## P21/c MoO2(010) on R-3m RbNdS2(10-14)
ML-r2SCAN+rVV10 results
interface dipole Δ: 1.88 eV

## Ta6S(10-1) (C2/c) on CdS(10-10) (P6_3mc)
ML-r2SCAN+rVV10 results
interface dipole Δ: -0.72 eV

## Cs2PtC2(11-20) (P-3m1) on BN(100) (F-43m)
ML-r2SCAN+rVV10 results
interface dipole Δ: -2.07 eV

## Rb2S(111) (Fm-3m) on ScAlN2(110) (Pmc2_1) [wurtzite (10-10)]
ML-r2SCAN+rVV10 results
interface dipole Δ: -1.82 eV

## C2/m Ni3Sn4(100) on P63/mmc MoSe2(0001)
ML-r2SCAN+rVV10 results
interface dipole Δ: -0.20 eV

## Im-3m Fe(110) on P4/nmm BiOCl(001)
ML-r2SCAN+rVV10 results
interface dipole Δ: 0.44 eV

## Pnma GeSe(100) on C2/m SrBi2O4(100)
ML-r2SCAN+rVV10 results
interface dipole Δ: 0.50 eV

## NbPd3(001) (I4/mmm) on BaHfN2(001) (P4/nmm)
ML-r2SCAN+rVV10 results
interface dipole Δ: 3.92 eV

## Ba3SiO5(001) (I4/mcm) on Cs2PtC2(10-10) (P-3m1)
ML-r2SCAN+rVV10 results
interface dipole Δ: 0.26 eV

## Ca2Si(100) (Pnma) on GeTe(11-20) (R3m)
ML-r2SCAN+rVV10 results
interface dipole Δ: -2.17 eV

## Fm-3m PbS(100) on F-43m YPtSb(110), fit 3
ML-r2SCAN+rVV10 results
interface dipole Δ: -0.07 eV

## Cu(110) (Fm-3m) on RuAl2(001) (Fddd)
ML-r2SCAN+rVV10 results
interface dipole Δ: 0.02 eV